These calculated values have been blurred a little, so none is exact.

We consider B on Si's site next to interstitial Fe in diamond cubic Si (Fd-3m), for which the approximate HSE06 hybrid DFT Eb for n-type limit, EF = Ec (positive means attraction) is 0.32 eV.
The approximate HSE06 hybrid DFT result for the migration barrier for 3D percolation of Ru diffusing interstitially in rutile SnO₂ (q = +2) (remark: At the highest saddle the closed shell isn't the lowest electronic state; If the spin changes on the way, to 2 unpaired electrons, the barrier in r2SCAN could be as low as 1.88 eV) is about 2.20 eV.
Approximate HSE06 hybrid DFT puts the conduction band discontinuity ΔEc (positive if higher in Al₀.₂₅Ga₀.₇₅As) for the Al₀.₂₅Ga₀.₇₅As/GaAs(001) heterojunction at 0.1 eV.
For As diffusing interstitially in hexagonal La₂O₃ (q = -1) (remark: The lowest form's or the saddle's largest moves, in the smaller cell and then in HSE06, add up to over 0.8 Å, so HSE06's value is less sure), we find the approximate r2SCAN meta-GGA Em (3D, upper bound) to be about 1.4 eV.
Note on tantalum borate (110) with a SrTiN₂(001) overlayer: valence band discontinuity ΔEv (positive if higher in SrTiN₂) with approximate r2SCAN+rVV10 with HSE06 band edges is about 4.0 eV.
We report the approximate r2SCAN meta-GGA Em (3D, upper bound) for Sb diffusing interstitially in tetragonal SnO (q = +1) as 1.46 eV.
Checked the approximate r2SCAN meta-GGA (+/0) donor level above the valence band for the H–vacancy complex (Hᵢ–Vac_Si) in 4H-SiC (P6₃mc) (remark: v_Si–H_i(+1) can rearrange into a lower defect; v_Si–H_i can rearrange into a lower defect; at or just beyond a band edge in HSE06) and got about -0.26 eV.
